A fitted model's guesses for known or invented materials

ML-r²SCAN+rVV10 run on Na₂S(111) (Fm3̄m)/NiMnSb(110) (F4̄3m), lattice match 4 (remark: this method failed a lab check) finished: work of separation = 0.51 J/m²
ML-r²SCAN+rVV10 with HSE06 band edges run on PtRb₂Cl₆ (space group Fm3̄m), substitutional Pd on the Pt site (remark: further charges may be stable) finished: transition level above valence band (0/-1) = 2.63 eV
ML-r²SCAN+rVV10 run on SnHg₂SiAs₄ (space group I4̄), Si_Sn + Sn_Si antisite pair, charge: 0 finished: energy to exchange two nearby atoms = 0.13 eV
ML-DFT-r2SCAN run on Pt2MgCo2 (space group Immm) finished: plasma frequency = 5.43 eV
ML-r²SCAN+U run on Fe₂MnSc₆O₁₄ (space group Pbca), (210) face, from the bulk band edges finished: ionization energy = 6.50 eV
ML-r²SCAN+rVV10 run on antimony-tellurium-selenium glass (26 at.% Sb, 28 at.% Te and 46 at.% Se) (remark: a learned potential made the glass) finished: Young's modulus = 19.7 GPa
an ML model of a dielectric-dependent hybrid with spin–orbit coupling run on junction between KTa₀.₅Nb₀.₅O₃ and BiLuO₃ on PbSnO₃(001) (remark: this method failed a lab check) finished: electron barrier from the first layer into the second = 1.26 eV
ML-r²SCAN with HSE06 band edges run on SnZnCu₂S₄ (space group I4̄2m), substitutional Nb on the Sn site (remark: further charges may be stable) finished: transition level above valence band (+1/0) = 0.71 eV
ML-DFT-r2SCAN run on Na2PAsS4 (space group P1) finished: electronic permittivity by r2SCAN = 4.48
ML-DFT-r2SCAN run on AuPd₂Zr₆ (space group I4/mmm) finished: shear modulus = 47.7 GPa
ML-DFT-r2SCAN run on Cr₇Zr₁₅Th₇N₃₇ (space group Pm3̄m) finished: phonon-limited resistivity at 300 K = 89 μΩ cm
ML-r²SCAN+rVV10 run on PO2F (space group Fdd2) finished: estimated band gap = 6.84 eV